According to ML-r²SCAN and PBEsol+U, ZrCuAgS3 (Pnma, no. 62) has an optical permittivity ε_opt of 11.
According to ML-DFT (r2SCAN), the a-SiO2/a-HfO2 heterostructure with a ternary oxide interlayer of 75 cation% Ga and 25 cation% Eu (remark: a learned potential made the glass; this method failed a lab check; the HfO2 is largely crystalline) has a Vth shift of -0.05 V.
According to ML-r²SCAN+rVV10, tetragonal ZrSiSe(001) on top of orthorhombic Sr3GeO(010) (remark: this method failed a lab check) has an ideal work of separation (W_sep) of 0.8 J/m2.
At the ML-DFT (r2SCAN) level, the (100) surface of LaPdScS3 (P21/m) shows a work function of 4.6 eV.
At the ML model of a dielectric-dependent hybrid + spin-orbit coupling level, the SrHfO3/KNbO3 interface grown on KTa0.25Nb0.75O3(001) (remark: this method failed a lab check) shows a barrier height for holes going from SrHfO3 to KNbO3 of -0.4 eV.
At the ML-r²SCAN+rVV10 with HSE06 band edges level, cubic perovskite KMgH3(110) deposited on rhombohedral NaInS2(10-14) shows a barrier height for holes going from KMgH3 to NaInS2 of -0.4 eV.
At the ML-r²SCAN+rVV10 with HSE06 band edges level, trigonal MgI2(0001) deposited on rhombohedral LiCoO2(10-14) shows a barrier height for holes going from MgI2 to LiCoO2 of -0.5 eV.
At the ML-hybrid DFT (HSE06) level, HgCdMn2S4 (P-4m2, no. 115) shows an estimated bandgap of 2.0 eV.
According to ML-r²SCAN+rVV10, Cs3Sr3Se2I2Br3 (Pma2) has an estimated bandgap of 3.3 eV.
At the ML-r²SCAN+rVV10 with HSE06 band edges level, I4/mmm Sr2ZnN2(001) on Pm-3m BaSnO3(100) shows a barrier height for holes going from Sr2ZnN2 to BaSnO3 of 2.0 eV.
At the ML model of a dielectric-dependent hybrid + spin-orbit coupling level, PbHfO3/SrTiO3 on SrTiO3(001) (remark: this method failed a lab check) shows a barrier height for holes going from PbHfO3 to SrTiO3 of 0.6 eV.
At the ML-DFT (r2SCAN) level, ZrBi on a SiGe(110) substrate shows an interfacial energy of 0.3 J/m2.
At the ML-DFT (r2SCAN) level, CoAu2Y (P-1, no. 2) shows a formation energy of -0.5 eV/atom.
At the ML-r²SCAN+rVV10 level, the (170) surface plane of Y3Pd2Sr3 (Cmcm, no. 63) shows a surface formation energy of 0.7 J/m2.
At the ML-DFT (r2SCAN) level, Cu2SnN2 (Cmce) shows an estimated bandgap of 0.0 eV.
At the ML-DFT (r2SCAN) level, MgCu10NiSn12 (Fmm2) shows an incompressibility of 88 GPa.